Machine-learning estimates, not calculations

## cubic CeO2, interstitial Cl immediately neighbouring Al occupying one Ce site
ML-estimated HSE06 results
remark: shallow levels aren't counted
0/-1 ionization level above the VBM: 2.61 eV

## rhombohedral LaAlO3, complex of Na replacing an Al atom and Se at an O site
ML-estimated HSE06 results
remark: shallow levels aren't counted
0/-2 level relative to the VBM: 1.92 eV

## rock-salt MgO, extra, interstitial Cu atom next to an extra, interstitial H atom
estimated HSE06 results
remark: shallow levels aren't counted
thermodynamic 0/-2 level above the valence band: 6.39 eV

## theta-Al2O3 (space group C2/m), complex of a Ti_Al substitution and a H atom at an interstitial site
ML-predicted HSE06 results
remark: shallow levels aren't counted
thermodynamic +2/+1 level above the valence band: 2.99 eV